Machine-learning estimates, not calculations

ErMg(100) (Pm-3m)/Ge(100) (Fd-3m) interface; surrogate r2SCAN+rVV10 (remark: this method failed a lab check: work of separation); work of separation 2.7 J/m²